Approximate values: calculated results with some random noise added.

Approximate HSE06 puts the pair binding energy ((Be_Ga–Li_Ga)⁻¹ formed from Be_Ga⁻¹ + Li_Ga⁰, isolated defects minus complex) for the Li_Ga-Be_Ga associate in β-gallium sesquioxide (C2/m, monoclinic) at about 0.77 eV.
For the Siᵢ-Bi_Si associate in diamond cubic elemental silicon, the pair binding energy ((Bi_Si–Siᵢ)⁰ formed from Bi_Si⁺¹ + Siᵢ⁻¹, isolated defects minus complex) expected from approximate HSE06 is 0.60 eV.
Within approximate r²SCAN, the pair binding energy ((Sc_Si–Sc_Si)⁰ formed from Sc_Si⁰ + Sc_Si⁰, isolated defects minus complex) for the Sc_Si-Sc_Si associate in 4H-carborundum comes to about -0.12 eV.
In the case of the Zr_Al-C_O associate in alpha-aluminum(III) oxide (R3̄c, rhombohedral) (remark: C_O–Zr_Al(-3) has rearranged away from the named sites; the host may rearrange around C_O–Zr_Al(-3)), the pair binding energy (n-type limit, E_F = E_c, isolated defects minus complex) from approximate HSE06 is about -0.04 eV.
The approximate HSE06 number for the pair binding energy (E_F = E_v + E_g/2, isolated defects minus complex) of the Sb_Si-B_Ge associate in zincblende Si₀.₅Ge₀.₅ (ordered alloy structure) is 0.68 eV.
The entry for the N_O-In_Hf associate in m-hafnium(IV) oxide (remark: the host may rearrange around In_Hf(+1); the host may rearrange around N_O(+6); N_O(+6) may not be converged) records the approximate HSE06 pair binding energy (Fermi level at the host's own trapped hole's level, isolated defects minus complex) as 1.13 eV.
For Ca on Hf's site next to Ta on Hf's site in monoclinic HfO2 (P21/c), the approximate r²SCAN pair binding energy ((Ca_Hf–Ta_Hf)⁻¹ formed from Ca_Hf⁻² + Ta_Hf⁺¹, isolated defects minus complex) is about 0.27 eV.
Checked the approximate HSE06 pair binding energy (E_F = E_v + E_g/2, isolated defects minus complex) for the V_Zr-Si_Hf associate in ordered Hf₀.₅Zr₀.₅O₂ (Pc, monoclinic, ordered alloy structure) (remark: Si_Hf–v_Zr(-4) may not be converged; Si_Hf–v_Zr can rearrange into a lower defect; v_Zr can rearrange into a lower defect) and got 1.61 eV.
The approximate HSE06 pair binding energy ((Ca_Zr–Sr_Zr)⁺¹ formed from Ca_Zr⁰ + Sr_Zr⁰ + h⁺, isolated defects minus complex) for the Sr_Zr-Ca_Zr associate in monoclinic zirconium(IV) oxide (P2₁/c, monoclinic) (remark: the host may rearrange around Ca_Zr–Sr_Zr(+1); a lower state of Ca_Zr–Sr_Zr(+1) may be missing; the host may rearrange around Ca_Zr(0); the host may rearrange around Sr_Zr(0)) is about 1.82 eV.
Within the approximate HSE06 approximation, the pair binding energy (n-type limit, E_F = E_c, isolated defects minus complex) for the V_Te-In_Cd associate in zincblende cadmium(II) telluride takes the value about 1.0 eV.
Approximate PBE0 puts the pair binding energy ((Y_Al–Y_Al)⁺¹ formed from Y_Al⁰ + Y_Al⁺¹, isolated defects minus complex) for the Y_Al-Y_Al associate in 2H-aluminium nitride at -0.16 eV.
In the approximate PBE0 description of the W_In-Sn_In associate in bixbyite diindium trioxide, the pair binding energy ((Sn_In–W_In)⁺⁴ formed from Sn_In⁺¹ + W_In⁺³, isolated defects minus complex) is about -0.9 eV.
System: the Cuᵢ-S_O associate in monoclinic hafnium(IV) oxide (remark: a level of S_O–Cu_i may be missing); functional: approximate PBE0; pair binding energy ((S_O–Cuᵢ)⁺¹ formed from S_O⁰ + Cuᵢ⁺¹, isolated defects minus complex): about 0.98 eV.
The approximate PBE0 number for the pair binding energy ((Al_Hf–Nb_Hf)⁰ formed from Al_Hf⁻¹ + Nb_Hf⁺¹, isolated defects minus complex) of the Nb_Hf-Al_Hf associate in m-hafnium(IV) oxide is 0.3 eV.
